Values estimated by a neural network for possibly hypothetical materials (not simulated directly)

compound & space group & method & result \\
\hline
Al2CuIr(111) & P4/mmm, No. 123 & ML-r2SCAN+rVV10 & E_vac − EF 4.89 eV \\
ZnP2 & Pna21 & ML-r²SCAN & εs 10.0 \\